Estimated by a model fitted to DFT

formula  symmetry  system  theory  result
Cu2O  Pn-3m  As on O's site next to Y on Cu's site  ML-HSE06  binding energy E_b for n-type limit, E_F = E_c (energy cost of separating the pair) 0.38 eV
cubic BAs  F-43m  Al on B's site next to N on As's site  surrogate HSE06  binding energy E_b for Al_B^0 + N_As^-1 -> (Al_B-N_As)^-1 (energy cost of separating the pair) 1.1 eV
tetragonal SrTiO3  I4/mcm  Be on Ti's site next to F on O's site  ML-HSE06  binding energy E_b for Fermi level at the host's own trapped hole's level (energy cost of separating the pair) 0.34 eV
β-gallium(III) oxide  C2/m  Fe atom occupying a Ga lattice site next to a Na atom occupying a Ga lattice site  ML-estimated HSE06  binding energy E_b for Fermi level at the host's own trapped hole's level (energy cost of separating the pair) 0.2 eV
monoclinic HfO2  P21/c  Se on O's site next to Zr on Hf's site  estimated HSE06  binding energy E_b for Fermi level at the host's own trapped hole's level (energy cost of separating the pair) -0.64 eV
bixbyite indium(III) oxide  -  As atom occupying an In lattice site next to a Sn atom occupying an In lattice site  ML-estimated HSE06  binding energy E_b for n-type limit, E_F = E_c (energy cost of separating the pair) 0.08 eV
zinc-blende Si0.5Ge0.5  -  As atom occupying a Ge lattice site next to an As atom occupying a Si lattice site, ordered alloy phase  ML-HSE06  binding energy E_b for As_Ge^+1 + As_Si^+1 + 2 e⁻ -> (As_Ge-As_Si)^0 (energy cost of separating the pair) 0.44 eV
wurtzite AlN  P63mc  Ga on Al's site next to interstitial Na  ML-predicted HSE06  binding energy E_b for Ga_Al^0 + Na_i^-1 -> (Ga_Al-Na_i)^-1 (energy cost of separating the pair) 0.66 eV
4H-silicon carbide  -  Cl atom occupying a C lattice site next to interstitial K  ML-HSE06  binding energy E_b for Cl_C^+3 + K_i^+1 -> (Cl_C-K_i)^+4 (energy cost of separating the pair) -1.27 eV
zinc-blende ZnSe  F-43m  P atom occupying a Se lattice site next to interstitial Na  estimated HSE06  binding energy E_b for n-type limit, E_F = E_c (energy cost of separating the pair) 0.61 eV
h-boron nitride  -  Al atom occupying a B lattice site next to interstitial F  estimated HSE06  binding energy E_b for Al_B^0 + F_i^+1 -> (Al_B-F_i)^+1 (energy cost of separating the pair) 0.97 eV
monoclinic zirconium dioxide  P21/c  Na atom occupying a Zr lattice site next to a missing Zr atom  ML-estimated HSE06  binding energy E_b for Na_Zr^-3 + v_Zr^0 -> (Na_Zr-v_Zr)^-3 (energy cost of separating the pair) 0.92 eV
zinc-blende GaP  F-43m  Sr on Ga's site next to interstitial H  surrogate HSE06  binding energy E_b for Sr_Ga^-1 + H_i^+1 -> (Sr_Ga-H_i)^0 (energy cost of separating the pair) 1.12 eV
diamond cubic Si  Fd-3m  S on Si's site next to Sc on Si's site  surrogate HSE06  binding energy E_b for E_F = E_v + E_g/2 (energy cost of separating the pair) 1.91 eV
hexagonal La2O3  P-3m1  Fe on La's site next to Sr on La's site  ML-HSE06  binding energy E_b for neutral pair from neutral constituents (energy cost of separating the pair) 0.71 eV
sinoite (disilicon dinitride oxide)  -  As atom occupying a N lattice site next to a Ca atom occupying a Si lattice site  surrogate HSE06  binding energy E_b for As_N^0 + Ca_Si^0 -> (As_N-Ca_Si)^0 (energy cost of separating the pair) 2.61 eV
ordered Hf0.5Zr0.5O2  Pc  As atom occupying an O lattice site next to a missing Zr atom, ordered alloy phase  ML-predicted HSE06  binding energy E_b for As_O^+5 + v_Zr^-2 -> (As_O-v_Zr)^+3 (energy cost of separating the pair) 7.22 eV
HfSiO4  I41/amd  Al on Si's site next to Nb on Hf's site  surrogate HSE06  binding energy E_b for neutral pair from neutral constituents (energy cost of separating the pair) 3.67 eV
rutile germania  -  Cl atom occupying an O lattice site next to interstitial Na  surrogate HSE06  binding energy E_b for Cl_O^+1 + Na_i^+1 -> (Cl_O-Na_i)^+2 (energy cost of separating the pair) -0.23 eV
β-silicon nitride  -  P atom occupying a Si lattice site next to interstitial C  estimated HSE06  binding energy E_b for p-type limit, E_F = E_v (energy cost of separating the pair) -1.31 eV
CuAu-I ordered In0.5Ga0.5As  -  Si atom occupying a Ga lattice site next to interstitial Be, ordered alloy phase  surrogate HSE06  binding energy E_b for neutral pair from neutral constituents (energy cost of separating the pair) -0.05 eV
α-quartz silica  P3221  interstitial F next to interstitial Fe  surrogate HSE06  binding energy E_b for F_i^0 + Fe_i^+1 -> (F_i-Fe_i)^+1 (energy cost of separating the pair) 2.33 eV
alpha-aluminum oxide  R-3c  Nb atom occupying an Al lattice site next to a Ti atom occupying an Al lattice site  ML-estimated HSE06  binding energy E_b for neutral pair from neutral constituents (energy cost of separating the pair) 0.59 eV
zinc-blende InP  F-43m  interstitial Cu next to interstitial Li  ML-predicted HSE06  binding energy E_b for neutral pair from neutral constituents (energy cost of separating the pair) -0.19 eV
rhombohedral LAO  -  Na atom occupying a La lattice site next to interstitial Cl  estimated HSE06  binding energy E_b for Na_La^-2 + Cl_i^+1 -> (Na_La-Cl_i)^-1 (energy cost of separating the pair) 1.16 eV
fluorite cerium dioxide  -  P atom occupying an O lattice site next to a Te atom occupying an O lattice site  ML-predicted HSE06  binding energy E_b for neutral pair from neutral constituents (energy cost of separating the pair) 1 eV
molybdenite (molybdenum disulphide)  P63/mmc  P atom occupying a S lattice site next to a Sn atom occupying a Mo lattice site  surrogate HSE06  binding energy E_b for P_S^-1 + Sn_Mo^0 -> (P_S-Sn_Mo)^-1 (energy cost of separating the pair) 0.31 eV
diamond-cubic Ge  Fd-3m  Ga on Ge's site next to interstitial Cu  ML-predicted HSE06  binding energy E_b for Ga_Ge^-1 + Cu_i^+1 -> (Ga_Ge-Cu_i)^0 (energy cost of separating the pair) 0.41 eV
IGZO (InGaZnO4)  P2/m  Nb atom occupying a Ga lattice site next to a missing Ga atom, ordered alloy phase  surrogate HSE06  binding energy E_b for Nb_Ga^+2 + v_Ga^-2 -> (Nb_Ga-v_Ga)^0 (energy cost of separating the pair) 2.29 eV
zinc-blende gallium arsenide  -  Sb atom occupying a Ga lattice site next to a Sn atom occupying a Ga lattice site  ML-estimated HSE06  binding energy E_b for E_F = E_v + E_g/2 (energy cost of separating the pair) -0.59 eV
2H-tungsten diselenide  -  Si atom occupying a W lattice site next to a missing Se atom  surrogate HSE06  binding energy E_b for E_F = E_v + E_g/2 (energy cost of separating the pair) 0.49 eV
C  Fd-3m  S on C's site next to interstitial Cr  ML-estimated HSE06  binding energy E_b for S_C^0 + Cr_i^-1 -> (S_C-Cr_i)^-1 (energy cost of separating the pair) 3.34 eV